Estimated by a model fitted to DFT

NbRuSb(100) with a MgO(100) overlayer was studied in estimated r²SCAN+rVV10, where its separation work equals 1 J m⁻².
Within estimated r²SCAN+rVV10, Os(0001) with an Ag(110) overlayer is found to have a separation work of 3 J m⁻².
Ba3SnO(111) with a Bi4Se3(0001) overlayer was studied in estimated r²SCAN+rVV10, where its separation work equals 1.3 J m⁻².
BiOCl(001) with a TaB2(0001) overlayer was studied in estimated r²SCAN+rVV10 (remark: this method failed a lab check: work of separation), where its separation work equals 1.2 J m⁻².
Within estimated r²SCAN+rVV10, W(110) on LiF(110) (rock salt structure) (remark: this method failed a lab check: a work of adhesion's change between two substrates) is found to have an ideal work of separation (W_sep) of 0.7 J m⁻².
P63/mmc Zr(0001) on I4/mmm K2MgH4(001) was studied in estimated r²SCAN+rVV10 (remark: this method failed a lab check: work of separation), where its separation work equals 0.6 J m⁻².
LaMg3(100) with a Ti3AlN(100) overlayer was studied in estimated r²SCAN+rVV10, where its separation work equals 1.8 J m⁻².
Pm-3m YPt3(110) on Cmcm YGe3(010) was studied in estimated r²SCAN+rVV10, where its separation work equals 4.4 J m⁻².
Within estimated r²SCAN+rVV10, P6222 NbSi2(10-11) on P63/mmc V2AlC(0001) is found to have a separation work of 4.6 J m⁻².
LaRu2(111) with a LaCd(111) overlayer was studied in estimated r²SCAN+rVV10, where its separation work equals 3 J m⁻².
P-31c Ti3O(10-10) on Pm-3m ErMg(110) was studied in estimated r²SCAN+rVV10, where its separation work equals 2.6 J m⁻².
Within estimated r²SCAN+rVV10, Fm-3m Ag(111) on P63/mmc NiSb(10-10) is found to have a separation work of 1.4 J m⁻².
Within estimated r²SCAN+rVV10, AgBr(100) with a V5Si3(100) overlayer (remark: this method failed a lab check: work of separation) is found to have a separation work of 1.9 J m⁻².
Within estimated r²SCAN+rVV10, P6/mmm SrPd5(10-10) on Fm-3m Co2FeAl(111) is found to have a separation work of 3.7 J m⁻².
LaCd(111) with a Cr2AlC(0001) overlayer was studied in estimated r²SCAN+rVV10, where its separation work equals 3 J m⁻².
Within estimated r²SCAN+rVV10, Pr2O2S(01-11) with an AuZn(100) overlayer (remark: this method failed a lab check: work of separation) is found to have a separation work of 1 J m⁻².
Within estimated r²SCAN+rVV10, I4/mcm W2B(001) on Fm-3m PrN(100) (remark: this method failed a lab check: work of separation) is found to have a separation work of 3.1 J m⁻².
Within estimated r²SCAN+rVV10, Pm-3m PrHg(110) on C2/m TiO(20-1) is found to have a separation work of 1.8 J m⁻².
Within estimated r²SCAN+rVV10, LaRh2(110) with a MnIr(110) overlayer is found to have a separation work of 3.8 J m⁻².
ThSe(100) with a Mo3Ge(100) overlayer was studied in estimated r²SCAN+rVV10, where its separation work equals 2.3 J m⁻².
ThTe(100) with an YRh2(111) overlayer was studied in estimated r²SCAN+rVV10, where its separation work equals 3.7 J m⁻².
a Sc(0001) coating on B-terminated ScB2(0001) was studied in estimated r²SCAN+rVV10 (remark: this method has passed no lab check, and failed one on pairs that react), where its ideal work of separation (W_sep) equals 7.3 J m⁻².
Mo3Ga(100) with a ThNi2(0001) overlayer was studied in estimated r²SCAN+rVV10, where its separation work equals 5.1 J m⁻².
TiAl(001) with a MoN(10-10) overlayer was studied in estimated r²SCAN+rVV10, where its separation work equals 5.5 J m⁻².
Within estimated r²SCAN+rVV10, Im-3m Nb(100) on Pm-3n Mo3Si(110) is found to have a separation work of 4.9 J m⁻².
Within estimated r²SCAN+rVV10, Bi2GeO5(100) with a CaTiO3(010) overlayer is found to have a separation work of 1.6 J m⁻².
Within estimated r²SCAN+rVV10, ZnTe(110) with a SrCl2(111) overlayer is found to have a separation work of 0.3 J m⁻².
Within estimated r²SCAN+rVV10, MgF2(110) with a Zr(10-11) overlayer (remark: this method failed a lab check: work of separation) is found to have a separation work of 1 J m⁻².
a Rh(111) coating on Ti-terminated Ti5Si3(10−11) was studied in estimated r²SCAN+rVV10 (remark: this method has passed no lab check, and failed one on pairs that react), where its ideal work of separation (W_sep) equals 5.2 J m⁻².
Within estimated r²SCAN+rVV10, Ba2ZrO4(001) with a ZnIn2Se4(100) overlayer is found to have a separation work of 0.3 J m⁻².
MoO3(100) with a ScB2(0001) overlayer was studied in estimated r²SCAN+rVV10 (remark: this method failed a lab check: work of separation), where its separation work equals 5.1 J m⁻².
Within estimated r²SCAN+rVV10, Fm-3m Ca(110) on I4/mmm Pt2Si(112) is found to have a separation work of 3.5 J m⁻².